1. BaAsF7 [No. 2]: ML-r2SCAN shifted to the HSE06 gap birefringence at long wavelengths 0.0226